A fitted model's guesses for materials that may not exist.

Task: estimate the ML-r2SCAN result for NaAu$_{2}$In$_{2}$ intermetallic in C2/m, #12.
Answer: resistivity ρ at 300 K 14.2 micro-ohm cm

Task: estimate the ML-r2SCAN result for RhPd$_{2}$In intermetallic in Fm$\bar{3}$m, #225.
Answer: resistivity ρ at 300 K 16.6 micro-ohm cm

Q: What does ML-r2SCAN give for La$_{4}$YSn$_{2}$Pd$_{2}$ intermetallic in Imma, #74?
A: The resistivity ρ at 300 K is 151 micro-ohm cm.

Task: estimate the ML-r2SCAN result for Al$_{4}$GeGa$_{4}$Sb in R$\bar{3}$m, #166.
Answer: resistivity ρ at 300 K 17.3 micro-ohm cm

Task: estimate the ML-r2SCAN result for Sr$_{4}$In$_{2}$N (strontium indium nitride) in I4$_{1}$/amd, #141.
Answer: resistivity ρ at 300 K 71 micro-ohm cm

Q: What does ML-r2SCAN give for Cd$_{2}$Pt$_{2}$V intermetallic in C2/c, #15?
A: The resistivity ρ at 300 K is 48 micro-ohm cm.

Q: What does ML-r2SCAN give for CaRh2B2 in Fddd?
A: The resistivity ρ at 300 K is 37.7 micro-ohm cm.

Q: What does ML-r2SCAN give for SrPd$_{2}$P$_{2}$ (strontium palladium phosphide) in I4/mmm, #139?
A: The resistivity ρ at 300 K is 22.9 micro-ohm cm.